Surrogate-model predictions

{"compound": "TmOI(001) [P4/nmm]/Ba₂PdF₆(100) [Cmce]", "method": "ML-r2SCAN+rVV10", "work of separation [J/m^2]": 0.2}
{"compound": "ScSe(100) [Fm3̄m]/Ir₂Si(001) [Pnma]", "method": "ML-r2SCAN+rVV10", "work of separation [J/m^2]": 2.9}
{"compound": "CuAl(112̄) [C2/m]/RbTbS₂(101̄4) [R3̄m]", "method": "ML-r2SCAN+rVV10", "remark": "this method failed a lab check: work of separation", "work of separation [J/m^2]": 0.9}
{"compound": "I4/mmm In(001) on P63/mmc BN(0001)", "method": "ML-r2SCAN+rVV10", "remark": "this method failed a lab check: work of separation", "work of separation [J/m^2]": 0.3}
{"compound": "C2/c Nb2O5(001) on I-4 ZnIn2Te4(100)", "method": "ML-r2SCAN+rVV10", "work of separation [J/m^2]": 0.2}
{"compound": "Hf₂S(0001) [P6₃/mmc]/Hf₅Si₃(0001) [P6₃/mcm]", "method": "ML-r2SCAN+rVV10", "work of separation [J/m^2]": 3.6}
{"compound": "YAg(111) [Pm3̄m]/Ba₅Sb₄(201) [Cmce]", "method": "ML-r2SCAN+rVV10", "remark": "this method failed a lab check: work of separation", "work of separation [J/m^2]": 1.5}
{"compound": "Fd-3m MgCu2(100) on F-43m BAs(110)", "method": "ML-r2SCAN+rVV10", "remark": "this method failed a lab check: work of separation", "work of separation [J/m^2]": 2.2}
{"compound": "Mg(0001) [P6₃/mmc]/MnPt(001) [P4/mmm]", "method": "ML-r2SCAN+rVV10", "work of separation [J/m^2]": 2.8}
{"compound": "SrPd₅(101̄0) [P6/mmm]/TiTc(100) [Pm3̄m]", "method": "ML-r2SCAN+rVV10", "work of separation [J/m^2]": 4.4}
{"compound": "P4/mmm TiAl(101) on P3121 GeO2(10-11)", "method": "ML-r2SCAN+rVV10", "remark": "this method failed a lab check: work of separation", "work of separation [J/m^2]": 2.7}
{"compound": "GaSe(0001) [P6̄m2]/BaMg₂As₂(0001) [P3̄m1]", "method": "ML-r2SCAN+rVV10", "work of separation [J/m^2]": 0.3}
{"compound": "TiIr₃(111) [Pm3̄m]/Hf(0001) [P6₃/mmc]", "method": "ML-r2SCAN+rVV10", "work of separation [J/m^2]": 5.7}
{"compound": "P6/mmm HfB2(10-11) on P-3m1 Ta2C(01-11)", "method": "ML-r2SCAN+rVV10", "work of separation [J/m^2]": 4}
{"compound": "V₆Si₅(110) [Ibam]/BN(0001) [P6₃/mmc]", "method": "ML-r2SCAN+rVV10", "remark": "this method failed a lab check: work of separation", "work of separation [J/m^2]": 0.3}
{"compound": "LuPd(100) [Pm3̄m]/TaO₂(100) [P4₂/mnm]", "method": "ML-r2SCAN+rVV10", "work of separation [J/m^2]": 2.3}
{"compound": "TiH₂(112) [I4/mmm]/Ir₃Ge₇(110) [Im3̄m]", "method": "ML-r2SCAN+rVV10", "work of separation [J/m^2]": 2.4}
{"compound": "Ta₃AlC₂(0001) [P6₃/mmc]/ThNi₂(0001) [P6/mmm]", "method": "ML-r2SCAN+rVV10", "work of separation [J/m^2]": 5}
{"compound": "P-6m2 NbN(10-12) on P63/mmc YCuO2(11-20)", "method": "ML-r2SCAN+rVV10", "remark": "this method failed a lab check: work of separation", "work of separation [J/m^2]": 2.3}
{"compound": "I4/mmm Hf3Te2(001) on P63/m PrBr3(10-11)", "method": "ML-r2SCAN+rVV10", "remark": "this method failed a lab check: work of separation", "work of separation [J/m^2]": 0.2}
{"compound": "SrRuO₃(010) [Pnma]/PtGe(011) [Pnma]", "method": "ML-r2SCAN+rVV10", "work of separation [J/m^2]": 1.7}
{"compound": "CdCN₂(112̄0) [R3̄m]/RuSb₂(110) [Pnnm]", "method": "ML-r2SCAN+rVV10", "work of separation [J/m^2]": 0.7}
{"compound": "Mo₂C(101) [Pbcn]/YPO₄(100) [I4₁/amd]", "method": "ML-r2SCAN+rVV10", "remark": "this method failed a lab check: work of separation", "work of separation [J/m^2]": 1.3}
{"compound": "Na(110) [Im3̄m]/TiO₂(110) [P4₂/mnm]", "method": "ML-r2SCAN+rVV10", "remark": "this method failed a lab check: work of separation", "work of separation [J/m^2]": 1.5}